{"formula": "Ca2Pt3GaGe4", "sg": "P-4m2", "xc": "ML-r2SCAN meta-GGA", "estimated band gap [eV]": 0.00}
{"formula": "AlCd3SnIr2O12", "sg": "P-6, #174", "xc": "ML-r2SCAN meta-GGA", "estimated band gap [eV]": 0.03}